# Approximate values from a learned model for materials that may not exist (not simulated directly)

[ML-HSE] orthorhombic AsO5P (Pnma), (001) surface, from the bulk band edges: IP = 10.6 eV
[ML-r2SCAN+rVV10] orthorhombic KSe6Th2 (Immm): predicted energy band gap = 0.0 eV
[ML-r²SCAN] trigonal Ba2CdO3 (P-3m1), (10-11) surface, from the bulk band edges: IP = 3.4 eV
[ML-r²SCAN] tetragonal BaCa3Ge4Sr (P4mm), (201) surface: surface energy σ = 0.6 J m⁻²